Machine-learning estimates, not calculations

We ran estimated HSE06 on a Te_O substitution next to a H_i interstitial in HfZrO4 in Pc (an ordered alloy) (remark: shallow levels aren't counted) and found that its depth of the +7/+5 level below the CBM is 4.8 eV.
We ran ML-estimated HSE06 on the Se_Si-C_i pair in 4H-SiC and found that its binding energy associated with Se_Si(+2) + C_i(+1) → Se_Si–C_i(+3) is -1.25 eV.